Compound	Space group	Case	Method	Remark	Result
In0.625Ga0.375As/InAs0.75P0.25, strained to InP (110)	-	-	ML-HSE06 with spin–orbit coupling	this method failed a lab check	hole barrier from the first layer into the second -0.02 eV
orthorhombic barium arsenide Ba3As4	Fdd2, orthorhombic	(100) facet, from the bulk band edges	ML-r2SCAN+rVV10	-	ionization energy 3.41 eV
Sc4GaC3	P63/mmc	neutral C vacancy, C-rich	ML-r2SCAN	-	formation energy 0.68 eV
orthorhombic Ni-Pt-Ga-Sn compound Ni3Pt3GaSn2	Imm2, orthorhombic	(010) facet	ML-r2SCAN	-	work function 4.73 eV
monolayer PtSe2 on RuAl(110)	-	-	ML-r2SCAN+rVV10	-	unrelaxed work of separation 1.81 J/m²
ML MoS2 in contact with NbS2	-	-	ML-r2SCAN+rVV10 with HSE06 band edges	this method failed a lab check	electron barrier 1.74 eV
Sr0.5Ca0.5Hf0.5Sn0.5O3/BaTiO3 on SrTiO3(001)	-	-	an ML model of a dielectric-dependent hybrid with spin–orbit coupling	this method failed a lab check	hole barrier from the first layer into the second -1.05 eV
β-Al1.25In0.25Ga0.5O3/β-Al0.5In0.25Ga1.25O3, strained to β-Al0.5Ga1.5O3 (001)	-	-	an ML model of a dielectric-dependent hybrid with spin–orbit coupling	this method failed a lab check	hole barrier from the first layer into the second -0.28 eV